Estimated by a model fitted to DFT

We ran ML-estimated HSE06 on Cu on Si's site next to F on O's site in alpha-quartz SiO2 [P3221] and found that its E_bind (energy cost of separating the pair) for (Cu_Si–F_O)⁻¹ formed from Cu_Si⁻² + F_O⁺¹ is 4.13 eV.
When Ga_Al–Mn_i in wurtzite aluminium nitride is calculated with surrogate HSE06, the E_bind (energy cost of separating the pair) for (Ga_Al–Mn_i)⁺² formed from Ga_Al⁰ + Mn_i⁺² is 0.09 eV.
When In_Ga–Si_As in cubic gallium monoarsenide is calculated with ML-HSE06, the E_bind (energy cost of separating the pair) for neutral defects is -0.04 eV.
When Be_Al–Sn_Al in alpha-aluminum(III) oxide [R-3c, #167] is calculated with ML-predicted HSE06, the E_bind (energy cost of separating the pair) for (Be_Al–Sn_Al)⁺² formed from Be_Al⁺¹ + Sn_Al⁺¹ is -0.06 eV.
When Au_Si–N_i in diamond cubic elemental silicon is calculated with ML-estimated HSE06, the E_bind (energy cost of separating the pair) for neutral defects is 1.46 eV.
When F_i–Ga_i in β-gallium sesquioxide [C2/m, #12] is calculated with ML-HSE06, the E_bind (energy cost of separating the pair) for (F_i–Ga_i)⁰ formed from F_i⁻¹ + Ga_i⁺¹ is 0.88 eV.
We ran surrogate HSE06 on Fe on Hf's site next to La on Hf's site in monoclinic HfO2 [P21/c] and found that its E_bind (energy cost of separating the pair) for neutral defects is 0.86 eV.
We ran estimated HSE06 on Ca on B's site next to Si on B's site in h-BN [P63/mmc] and found that its E_bind (energy cost of separating the pair) for Fermi level at the valence band maximum is 0.05 eV.